# Predictions of a model fitted to DFT for materials that may not exist

PdBi2 contact to SnS monolayer
functional: ML-r2SCAN+rVV10 with HSE06 band edges
remark: this method failed a lab check
electron barrier: 0.79 eV

SnMgCa3Ge4O14 [C2/c, No. 15]
functional: ML-HSE06
electronic permittivity: 3.11

RuS2Cl2 (001) surface [P-1, No. 2]
functional: ML-r2SCAN+D4
ionization potential: 6.02 eV

RaSc2Se4 [I422]
functional: ML-HSE06
predicted band gap: 2.29 eV

perovskite InGdO3, Gd_i center
functional: ML-r2SCAN with HSE06 band edges
remark: further charges may be stable
transition level above valence band (+1/0): 4.22 eV

Ni5Al13Ge2 (nickel aluminum germanide) [Immm, No. 71], (101) facet
functional: ML-r2SCAN
surface energy: 1.36 J/m²

junction between GaSb and Al0.125Ga0.875As0.25Sb0.75, (001) orientation, at the in-plane lattice constant of InP
functional: ML-HSE06+SOC
remark: this method failed a lab check
electron barrier from the first layer into the second: -0.14 eV

MgAl2O4 (magnesium aluminum oxide) [Fd-3m, No. 227], Li_Mg center
functional: ML-DD-RSH-CAM
remark: further charges may be stable
transition level above valence band (0/-1): 2.69 eV

CaCo2P2 (calcium cobalt phosphide) [I4/mmm, No. 139], (001) facet
functional: ML-r2SCAN
work function: 1.99 eV

ZnSnF6(11-20) (R-3)/Sr3SiO5(101) (P4/ncc) interface
functional: ML-r2SCAN+rVV10 with HSE06 band edges
valence offset (film less substrate): -3.71 eV

Fm-3m Co2MnSi(211) on R-3m KYS2(0001)
functional: ML-r2SCAN+rVV10
remark: this method failed a lab check
work of separation: 0.41 J/m²

HgPd2Bi2 [P4/nmm], (100) surface
functional: ML-r2SCAN+rVV10
work function: 4.36 eV

VGa3Ni6O16 (vanadium gallium nickel oxide) [Im-3m, No. 229], (321) facet
functional: ML-r2SCAN+U
ionization potential: 6.36 eV

PdSi on BAs(001)
functional: ML-r2SCAN
interface energy: 0.77 J/m²

BiNb2O7 (bismuth niobium oxide) [Cc, No. 9]
functional: ML-r2SCAN+rVV10
mean electron mass: 1.87 electron masses

Ti6Hf2KAs4Te8 [P-3m1, No. 164]
functional: ML-r2SCAN
predicted band gap: 0.00 eV

InP(001) contacted by ScFe2
functional: ML-r2SCAN
interface energy: 0.05 J/m²

amorphous SiO2/HfO2 stack with an oxide layer whose cations are 75% zirconium and 25% molybdenum
functional: ML-r2SCAN
remark: a learned potential made the glass; this method failed a lab check; the HfO2 is largely crystalline
threshold shift: -0.143 V

CSe2S6 [P21/c]
functional: ML-r2SCAN and r2SCAN+rVV10
static permittivity: 6.7

VCr3Ge8 (vanadium chromium germanide) [P4/mmm, No. 123], (113) facet
functional: ML-r2SCAN
surface energy: 1.15 J/m²

TaSe3(001) (P2_1/m) on a PbS(110) (Fm-3m) substrate
functional: ML-r2SCAN+rVV10 with HSE06 band edges
remark: this method failed a lab check
electron barrier: 0.49 eV

CsRbGa2S4 [C2/c], temperature: 300
functional: ML-r2SCAN+rVV10
mean lattice thermal conductivity with one isotope of each element at 300 K by the Boltzmann equation in r2SCAN: 0.61 W/(m K)

ZrFe8B14Mo14 [P4/mbm, No. 127]
functional: ML-r2SCAN
energy of formation: -0.39 eV per atom

amorphous Al46Si41La13 oxide
functional: an ML model of a learned potential
density: 3.11 g/cm³

junction between InGaAs (81.25% In) and AlGaSb (81.25% Al), (110) orientation, at the in-plane lattice constant of ZnS0.125Te0.875
functional: ML-HSE06+SOC
remark: this method failed a lab check
hole barrier from the first layer into the second: -0.46 eV

LiNi2MnO4 (lithium nickel manganese oxide) [Cmmm, No. 65]
functional: ML-r2SCAN+U+rVV10
bulk modulus: 170 GPa

AgCd2AlTe4 (silver cadmium aluminum telluride) [P1, No. 1], V_Te[0] center, at the Te-rich extreme
functional: ML-r2SCAN+rVV10
defect formation energy: 2.53 eV

R-3m NaYS2(0001) on I4/mcm RbN3(101), fit 2
functional: ML-r2SCAN+rVV10 with HSE06 band edges
valence offset (film less substrate): 1.08 eV

CaPd2Au3 [Cmmm], (021) surface
functional: ML-r2SCAN
surface energy: 1.14 J/m²

intermetallic Rh2AuIn2 (211) surface [P4/mbm, No. 127]
functional: ML-RPBE
adsorption energy of H by RPBE: -0.33 eV

La–Sb glass (64 at.% La and 36 at.% Sb)
functional: ML-r2SCAN with HSE06's shift
remark: a learned potential made the glass; this method failed a lab check
predicted Tauc gap: 2.22 eV

AcCo3O6 (actinium cobalt oxide) [Cmmm, No. 65]
functional: ML-r2SCAN+U
energy of formation: -1.79 eV per atom